Crystal; Symmetry; Case; Functional; Remark; Result
KClF6; R-3, No. 148; -; ML-r2SCAN; -; hole effective mass 9.9 m0
amorphous Hf83Y12Zn5 oxide; -; -; ML-r2SCAN with HSE06's shift; "a learned potential made the glass; this method failed a lab check"; estimated Tauc gap 5.43 eV
amorphous W28Sb44As28; -; -; ML-r2SCAN+rVV10; a learned potential made the glass; density 8.37 g cm⁻³
tungsten(IV) sulfide; P63/mmc, No. 194; vanadium replacing W; ML-r2SCAN+rVV10 with HSE06 band edges; further charges may be stable; E(0/-1) - E_VBM 0.13 eV